At the ML-r2SCAN level, Mo7Nb5 (space group P2/c) shows a plasma frequency of 6.94 eV. According to ML-r²SCAN+rVV10 with HSE06 band edges, the F4̄3m BeTe(110)/C2/c BiVO₄(110) heterojunction has a valence offset (film less substrate) of 2.46 eV. At the ML-r²SCAN+rVV10 with HSE06 band edges level, Se on the As site in As₄Se₂S₃ (space group #15) (remark: further charges may be stable) shows a transition level above valence band (+1/0) of 0.67 eV. At the ML-r2SCAN level, the (203) facet of AlYSe₃ (space group #62) shows an ionization potential of 5.97 eV. At the ML-r²SCAN+rVV10 level, Si₂₀H₁₈N₂O₂Te₂ (space group #2) shows a hole mass of 2.09 m_e. According to ML-r²SCAN with HSE06's shift, a-La₂₁Hf₈.₈Zr₄.₈Te₂.₂O₆₃.₂ (remark: a learned potential made the glass; this method failed a lab check) has an estimated Tauc gap of 4.66 eV. According to ML-r²SCAN+rVV10, the Cr(110)/single-layer Sb₂Te₃ contact has a unrelaxed work of separation of 3.34 J/m². According to ML-r2SCAN, Sr₂SiSe₄ (space group #70) has an estimated band gap of 2.72 eV. According to ML-r2SCAN, a Ta₃Sn electrode on a-SiO₂ (remark: a learned potential made the glass) has a unrelaxed work of separation of 0.55 J/m². At the ML-r2SCAN level, the (10-13) surface of NdCuGe (space group P63/mmc) shows a surface energy of 1.26 J/m². According to ML-r²SCAN with HSE06 band edges, N on S's site in Ag4P2S7 (space group C2/c) (remark: further charges may be stable) has a transition level above valence band (0/-1) of 0.39 eV. At the ML-r²SCAN+U level, CaY8Ni3F32 (space group C2/m) shows a hole mass of 26.3 m_e. According to ML-r²SCAN+rVV10 with HSE06 band edges, the Rh(100)/single-layer SnS contact (remark: this method failed a lab check) has an electron barrier of 0.62 eV. At the ML-r2SCAN level, the (130) facet of Zr₃FeC (space group #63) shows a work function of 3.78 eV. According to ML-r²SCAN+rVV10, RbSrScF₆ (space group #163) has a mean electron mass of 1.00 electron masses. At the ML-r2SCAN level, MgHf4(VO4)6 (space group R-3) shows an electronic permittivity of 3.70.